Formula	Symmetry	Theory	Electron density of states mass [m_e]
ZnCr₂O₆	No. 2	ML-r2SCAN+U	5.9
K₂SrF₄	No. 55	ML-r2SCAN meta-GGA	0.56
NaBeB₃O₆	No. 33	ML-r2SCAN meta-GGA	0.61
Cr4Te7SCl4	P-1	ML-r2SCAN+rVV10	2.12